# A fitted model's guesses for possibly hypothetical materials (not simulated directly)

[ML-r2SCAN+rVV10] Hf27.9Ga6.5O65.6 glass (remark: a learned potential made the glass): modulus of elasticity in tension = 145 GPa
[ML-r2SCAN+rVV10] yttrium-uranium-hydrogen glass (51 at.% Y, 16 at.% U and 33 at.% H, 2.377 g/cm3) (remark: a learned potential made the glass): modulus of elasticity in tension = 67 GPa
[ML-r2SCAN+rVV10] arsenic-antimony-phosphorus-tellurium glass (28 at.% As, 6 at.% Sb, 12 at.% P and 54 at.% Te) (remark: a learned potential made the glass): modulus of elasticity in tension = 20.8 GPa
[ML-r2SCAN+rVV10] Si28.2B6.3Al4.7O36.5N24.3 glass (remark: a learned potential made the glass): modulus of elasticity in tension = 129 GPa
[ML-r2SCAN+rVV10] Ga24.7Sn7.1In3.7W1.9O62.5 glass (remark: a learned potential made the glass): modulus of elasticity in tension = 116 GPa
[ML-r2SCAN+rVV10] amorphous Si37C33H30 at 2.218 g/cm³ (remark: a learned potential made the glass): modulus of elasticity in tension = 148 GPa
[ML-r2SCAN meta-GGA] amorphous Cu63Ni18Zr19 (remark: a learned potential made the glass; the modulus is about 15% above a fully relaxed glass's): modulus of elasticity in tension = 99 GPa
[ML-r2SCAN+rVV10] Si19.2Hf12.3Pb2.7O65.8 glass (remark: a learned potential made the glass): modulus of elasticity in tension = 76 GPa
[ML-r2SCAN+rVV10] amorphous Si66Al34 oxynitride with 66% N (remark: a learned potential made the glass): modulus of elasticity in tension = 202 GPa
[ML-r2SCAN+rVV10] aluminum-carbon-hydrogen glass (34 at.% Al, 47 at.% C and 19 at.% H, 2.604 g/cm3) (remark: a learned potential made the glass): modulus of elasticity in tension = 239 GPa
[ML-r2SCAN+rVV10] germanium-arsenic-selenium glass (11 at.% Ge, 15 at.% As and 74 at.% Se) (remark: a learned potential made the glass): modulus of elasticity in tension = 13.2 GPa
[ML-r2SCAN+rVV10] amorphous Y65Si23Hf12 oxide (remark: a learned potential made the glass): modulus of elasticity in tension = 109 GPa